MgYRhIr (F-43m)
functional: ML-r2SCAN
colour CIELAB (L*): 79.8

VSbPt₄ (Cmmm)
functional: ML-r2SCAN
colour CIELAB (L*): 81.3

La₄ScAs₅ (I4/m)
functional: ML-r²SCAN+rVV10
colour CIELAB (L*): 65.2

Pd2HfIn (P4/mmm)
functional: ML-r2SCAN
colour CIELAB (L*): 74.1

SrB₄Ga₆ (P-6m2)
functional: ML-r2SCAN
colour CIELAB (L*): 81.5

SrCu₄GeP₂ (P4/mmm)
functional: ML-r2SCAN
colour CIELAB (L*): 70.1

Ca₂TaTe₄ (Cmmm)
functional: ML-r2SCAN
colour CIELAB (L*): 60.7

LiAg₆PtCl₆F₈ (I-4)
functional: ML-r²SCAN+rVV10
colour CIELAB (L*): 40.6

Sc₄Ge₃Se (Cmcm)
functional: ML-r2SCAN
colour CIELAB (L*): 71.7

V5Ga3 (I4/mmm)
functional: ML-r2SCAN
colour CIELAB (L*): 78.6

MgCaZn₂Si₂ (P-3m1)
functional: ML-r2SCAN
colour CIELAB (L*): 79.2

NiPt2Ge (Pmma)
functional: ML-r2SCAN
colour CIELAB (L*): 82.0